ML estimates for possibly hypothetical materials (not simulated directly).

We ran ML-r2SCAN on the (001) surface of GaSbO3 in Cmce and found that its ionization potential is 6.0 eV.